At the ML-r2SCAN+rVV10 level, Ca2AgZn (space group P4/mmm) shows a bulk modulus of 39.8 GPa.
At the ML-r2SCAN meta-GGA level, AuIn10Zn4Mn2Y5 (space group P63/mmc) shows a bulk modulus of 71 GPa.
According to ML-r2SCAN+U, Ti11BeO20 (space group P-1) has a bulk modulus of 192 GPa.
According to ML-r2SCAN meta-GGA, Al2LaBaGe2 (space group P-3m1) has a bulk modulus of 59 GPa.
At the ML-r2SCAN meta-GGA level, Y3Zr2PbSn2 (space group Cmcm) shows a bulk modulus of 77 GPa.
According to ML-r2SCAN meta-GGA, Sr2Ti3Cu4Pd (space group Pnma) has a bulk modulus of 70 GPa.
At the ML-r2SCAN meta-GGA level, Zr2Ti4O (space group Fd-3m) shows a bulk modulus of 125 GPa.
According to ML-r2SCAN meta-GGA, IrSc6Te2 (space group P-62m) has a bulk modulus of 79 GPa.
According to ML-r2SCAN meta-GGA, MoV11 (space group Immm) has a bulk modulus of 171 GPa.
At the ML-r2SCAN meta-GGA level, AgPt2Li (space group I4/mmm) shows a bulk modulus of 153 GPa.
At the ML-DFT (PBEsol) level, In6Re8W9Ti9 (space group Fm-3m) shows a bulk modulus of 211 GPa.
At the ML-DFT (PBEsol) level, PbSc2C (space group R-3m) shows a bulk modulus of 95 GPa.